Estimates, from a fitted model

For each compound: ML-estimated Debye temperature [K]; ML-estimated shear modulus [GPa]; ML-estimated formation enthalpy [eV/atom]; ML-estimated bulk modulus [GPa]; ML-estimated elastic modulus [GPa]
Re3Pt7 = 341 151 -0.12 305 390
V1.6Ni0.85Pt0.4Se4 = 240 32.0 -0.66 71 80
Zn12GeSe5S9 = 304 30.1 -0.92 68 80
Cs6BeS4 = 132 7.2 -1.28 18.1 19
CaSrAsF = 313 29.7 -2.43 48.7 72
SrPt3.97Rh0.03Ge12 = 195 17.8 -0.37 111 51
LaCu0.97Bi0.16Sb1.84 = 227 29.1 -0.79 72 77
SrGa0.26Co0.74Sn = 233 29.0 -0.46 52 72
YSnPd = 271 46.0 -0.98 98 120
Ho0.8Y0.2Mg = 237 23.1 -0.11 44.2 58
Li(CoSe)2 = 230 20.0 -0.53 47.4 52
K3AsSe4 = 158 6.1 -0.94 16.6 15
YbCu6.2Ga5.8 = 336 54 -0.26 110 140
BiPtW = 205 50 0.01 166 140
Tl1.9K0.1Ge2Se5 (C2/c) = 145 10.5 -0.39 20.2 27
Gd5Hg3 = 160 23.3 -0.46 52 61